# Properties predicted by machine learning for real and hypothetical materials

Calculations on the SrZrₓSn₁₋ₓO₃ (x = 0.25)/LaAlₓY₁₋ₓO₃ (x = 0.5) heterojunction on a (001) PbZr₀.₇₅Sn₀.₂₅O₃ substrate with an ML model of a dielectric-dependent hybrid with spin–orbit coupling (remark: this method failed a lab check) yield a hole barrier from the first layer into the second of -0.54 eV. With ML-HSE06 with spin–orbit coupling, we obtain for the ZnS₁₋ₓSeₓ (x = 0.125)/ZnS heterojunction on a (001) Zn₀.₅₆₂₅Mg₀.₄₃₇₅S₀.₆₂₅Se₀.₃₇₅ substrate (remark: this method failed a lab check) a hole barrier from the first layer into the second of 0.10 eV. Calculations on the InP/AlAs₁₋ₓPₓ (x = 0.625) heterojunction on a (001) InP substrate with ML-HSE06 with spin–orbit coupling (remark: this method failed a lab check) yield an electron barrier from the first layer into the second of 0.08 eV. Calculations on Mg4Ta3Mo6Ga2Te6 (C2/m) with ML-r2SCAN yield a formation energy of -0.38 eV per atom. With an ML model of a learned potential, we obtain for amorphous SiAlOx (Si:Al = 86:14) a density of 2.22 g/cm³. With ML-HSE06, we obtain for Cs5Mo4AsO16 (P1) an electronic permittivity of 2.79. With ML-r²SCAN+rVV10, we obtain for amorphous Sb51La41B8 oxynitride with 65% N (remark: a learned potential made the glass) a density of 5.79 g/cm³. With ML-r²SCAN+rVV10, we obtain for amorphous InWLuOx (In:W:Lu = 51:26:23) (remark: a learned potential made the glass) a density of 7.41 g/cm³.